Rough figures, taken from calculations and perturbed at random

We ran approximate HSE06 on the Sc_Hf–V_Hf complex, q = -5 in polar orthorhombic HfO2 (remark: The guest and the vacancy have formal charges of one sign, so they may repel, and be kept together only by the definition; The r2SCAN search in 96 sites also met a path whose top is at only about 2.2 eV) and found that its diffusion barrier (along [0 0 1]) is 2.83 eV.
We ran approximate HSE06 on P on Ge's site next to interstitial H in α-quartz GeO2 in P3121 (remark: the host may rearrange around P_Ge–H_i(0)) and found that its transition level above valence band (+2/0) is 3.6 eV.
We ran approximate HSE06 on the B_C-H_i complex in 4H-SiC and found that its binding energy of the complex formed via B_C(-1) + H_i(+1) → B_C–H_i(0) is 1.58 eV.
We ran approximate HSE06 on Al on Si's site next to interstitial Ni in diamond cubic Si in Fd-3m (remark: at or just beyond a band edge in HSE06) and found that its E(+1/0) − E_VBM is -0.28 eV.
We ran approximate HSE06 on a H atom at an interstitial site beside substitutional B on the C sublattice in diamond and found that its binding energy with pair and constituents neutral is 4.1 eV.
When Ti on Hf's site next to interstitial H in Hf0.5Zr0.5O2 in hafnia's polar orthorhombic form, with Hf and Zr in alternate (001) planes is calculated with approximate HSE06, the transition level above valence band (+2/+1) is 0.2 eV.
When the C_O substitutional defect and a single Nb atom replacing Zr on neighbouring sites in monoclinic ZrO2 is calculated with approximate HSE06 (remark: C_O–Nb_Zr(+7) may not be converged; the host may rearrange around C_O–Nb_Zr(+5); C_O–Nb_Zr(+5) may not be converged), the E(+7/+5) − E_VBM is 2.23 eV.
When the Hf_Al-Y_Al complex in alpha-Al2O3 in R-3c is calculated with approximate HSE06, the position of the 0/-1 level above the VBM is 7.14 eV.
We ran approximate HSE06 on the O vacancy immediately neighbouring C substituting for O in cubic In2O3 (remark: the host may rearrange around C_O–v_O(+4)) and found that its +4/0 ionization level above the VBM is 2.17 eV.
When the W_In-V_Ga complex in InGaZnO4 in P2/m (an ordered alloy) is calculated with approximate HSE06 (remark: W_In–v_Ga can rearrange into a lower defect), the distance of the +2/+1 level below the conduction band is 2.35 eV.
We ran approximate r2SCAN on Ca_i(+2) in wurtzite AlN and found that its long-range migration barrier (within the (0 0 1) plane) is 0.31 eV.
We ran approximate r2SCAN on substitutional Be on the Ca sublattice diffusing with a Ca vacancy in charge state -2 in CaF2 in Fm-3m (fluorite-type) and found that its kinetic barrier to long-range diffusion (in all three dimensions) is 1.24 eV.
When a Ge_Y substitution beside an Al_Y substitution in bixbyite Y2O3 is calculated with approximate HSE06, the binding energy (positive if they attract) (between neutral defects) is 0.47 eV.
When Cd on the Zn site paired with a Zn vacancy carrying total charge -2 in zinc-blende ZnTe is calculated with approximate r2SCAN, the migration barrier (in all three dimensions) is 1.29 eV.
When interstitial Au atoms with charge +3 in tetragonal SrTiO3 is calculated with approximate r2SCAN (remark: r2SCAN's barrier changed by -0.31 eV from the smaller supercell to the larger, so it may not be converged in the cell's size), the migration enthalpy (in all three dimensions) is 2.88 eV.
We ran approximate HSE06 on a Cl atom occupying an O site next to Zr in place of one Ga atom in β-Ga2O3 in C2/m and found that its binding energy with pair and constituents neutral is -0.51 eV.
When Mg interstitial in the +2 charge state in LaAlO3 (rhombohedral) is calculated with approximate r2SCAN (remark: 2 of the search's elastic bands or relaxations gave no result, which could hide a lower path), the energy barrier for diffusion (excluding formation) (in all three dimensions) is 1.11 eV.
When C on B's site next to interstitial H in cubic BN is calculated with approximate HSE06, the ε(0/-2) above the valence band maximum is 5.99 eV.
We ran approximate r2SCAN on Ca on interstitial sites [+2] in orthorhombic Si2N2O and found that its energy barrier for diffusion (excluding formation) (along [0 0 1]) is 0.85 eV.
When Pd(Ni) diffusing via V(Ni) in fluorite-type NiSi2 is calculated with approximate r2SCAN (remark: In r2SCAN the search met a form with two or more host atoms on other elements' sites, 2.0 eV under the path's top), the migration barrier (in all three dimensions) is 3.67 eV.
We ran approximate HSE06 on a vacant As site beside In on the Ga site in zinc-blende GaAs and found that its (+1/-1) level measured from the valence band maximum is 0.93 eV.
When the N_O-P_Si pair in zircon-type ZrSiO4 is calculated with approximate HSE06, the transition level below conduction band (0/-2) is 0.61 eV.
We ran approximate r2SCAN on interstitial B diffusion in La2O3 in P-3m1 (hexagonal, charge -1, unpaired electrons: 2) (remark: If the spin changes on the way, to 0 unpaired electrons, the barrier in r2SCAN could be as low as 1.32 eV; If the spin changes on the way, to 0 unpaired electrons, the barrier in HSE06 could be as low as 1.39 eV) and found that its diffusion barrier (within the (0 0 1) plane) is 1.38 eV.
When Li on Ga's site next to Si on Ga's site in wurtzite GaN is calculated with approximate HSE06, the binding energy (positive if they attract) (Li_Ga(-1) + Si_Ga(+1) → Li_Ga–Si_Ga(0)) is 1.25 eV.